Approximate values: calculated results with some random noise added.

Approximate r²SCAN upper bound on the 3D migration barrier for interstitial phosphorus (P_i) diffusion in bulk 2H-tungsten disulphide (q=-1): 4.74 eV.
If you need the upper bound on the 3D migration barrier for interstitial aluminum (Al_i) diffusion in polar orthorhombic hafnia (q=+3) (remark: 1 of the search's elastic bands or relaxations gave no result, which could hide a lower path), approximate r²SCAN gives about 3.89 eV.
Entry for vacancy-mediated silicon diffusion on the aluminum sublattice in corundum aluminum oxide (q=-2): approximate r²SCAN upper bound on the 3D migration barrier = 2.40 eV.
Checked the approximate r²SCAN upper bound on the 3D migration barrier for vacancy-mediated zinc diffusion on the tantalum sublattice in WC-type tantalum mononitride and got about 4.92 eV.
For the upper bound on the 3D migration barrier of interstitial zinc (Zn_i) diffusion in orthorhombic yttrium trifluoride (q=+2), approximate r²SCAN yields 1.7 eV.
For vacancy-mediated zirconium diffusion on the lanthanum sublattice in hexagonal lanthana (q=-2), the upper bound on the 3D migration barrier at the approximate r²SCAN level of theory is 2.55 eV.
At the approximate r²SCAN level, the upper bound on the 3D migration barrier for interstitial tantalum (Ta_i) diffusion in ordered zinc-blende InGaAs2 (q=+2, unpaired electrons: 1) (remark: The search reached its limit of time before it had tried every likely hop, so a lower path is likelier than usual) is 1.13 eV.
Our approximate r²SCAN estimate of the upper bound on the 3D migration barrier for interstitial antimony (Sb_i) diffusion in monoclinic zirconium dioxide (q=-1) is about 2.96 eV.
Here the upper bound on the 3D migration barrier for interstitial aluminum (Al_i) diffusion in rutile titania (q=+3) is given by approximate r²SCAN as 1.99 eV.
The short answer is that the approximate r²SCAN upper bound on the 3D migration barrier for interstitial nitrogen (N_i) diffusion in monoclinic zirconium dioxide (q=-3) (remark: The r2SCAN search in 96 sites also met a path whose top is at only about 1.2 eV) is about 2.78 eV.
The value we adopt for the approximate r²SCAN upper bound on the 3D migration barrier of Na migration by the interstitial mechanism in ZrSiO4 (I41/amd, zircon-type, charge +1) is 2.03 eV.
Method: approximate r²SCAN; property: upper bound on the 3D migration barrier; structure: interstitial phosphorus (P_i) diffusion in zircon-type hafnium orthosilicate (q=+5) (remark: r2SCAN's barrier changed by -0.31 eV from the smaller supercell to the larger, so it may not be converged in the cell's size; In r2SCAN a form with the displaced host atom further from the guest, or the host further rearranged, lies up to 0.6 eV below the lowest compact form); value: about 1.49 eV.
The upper bound on the 3D migration barrier that approximate r²SCAN assigns to interstitial helium (He_i) diffusion in 4H-silicon carbide (q=0) is 2.08 eV.
Going by approximate r²SCAN, the upper bound on the 3D migration barrier for interstitial phosphorus (P_i) diffusion in hexagonal lanthana (q=-1) should be about 1.54 eV.
Approximate r²SCAN | interstitial gallium (Ga_i) diffusion in wurtzite beryllia (q=+3) | upper bound on the 3D migration barrier | about 2.8 eV
